ML-DFT (r2SCAN) predicts that a film of Er5Si3 on SiGe(110) has an interface energy E_int of 0.26 J/m2.